Estimates for ideal, clean interfaces

## Ni(001)/HfSi(111)
ML-predicted r2SCAN+rVV10 results
remark: this method has passed no lab check, and failed one on pairs that react
work of separation: 4.51 J/m^2

## Fm-3m HfB12(111) on P4/mmm CoPt(101)
ML-predicted r2SCAN+rVV10 results
work of separation: 4.95 J/m^2

## film of fcc Cu(111) on pyrite-type PdSb2(111)
ML-predicted r2SCAN+rVV10 results
work of separation: 2.25 J/m^2

## film of tetragonal Nb5Ge3(110) on monoclinic LaNbO4(010)
ML-predicted r2SCAN+rVV10 results
remark: this method failed a lab check: work of separation
work of separation: 1.42 J/m^2

## film of trirutile-type MgTa2O6(100) on rhombohedral B(10-11)
ML-predicted r2SCAN+rVV10 results
work of separation: 2.15 J/m^2

## P4/mmm MnPd(101) on Pm-3n Nb3Te(100)
ML-predicted r2SCAN+rVV10 results
work of separation: 3.44 J/m^2

## Fm-3m NaI(100) on Fm-3m CaS(100)
ML-predicted r2SCAN+rVV10 results
work of separation: 0.26 J/m^2

## film of face-centered cubic Rh(111) on cubic BaMoO3(100)
ML-predicted r2SCAN+rVV10 results
work of separation: 2.56 J/m^2